<!-- Ge0.93Sn0.07 ML-estimated effective electron mass: 0.055 m₀ -->